Properties predicted by machine learning for possibly hypothetical materials (not calculations).

ML-DFT-r2SCAN run on La₃In₂Cu₃Pd (R3̄m, No. 166) finished: shear modulus = 21.4 GPa
ML-r²SCAN, from the Fermi surface run on BaCu₂CoSe₄ (Ama2, No. 40) finished: mean plasma frequency = 1.51 eV
ML-r²SCAN+rVV10 with HSE06 band edges run on cubic LaSe(100)/h-YInO₃(112̄0) stack (remark: this method failed a lab check) finished: electron barrier = -0.08 eV
ML-r²SCAN+rVV10 run on F-43m ZnTe(110) on R-3c AlF3(10-14), fit 2 (remark: this method failed a lab check) finished: work of separation = 0.39 J/m²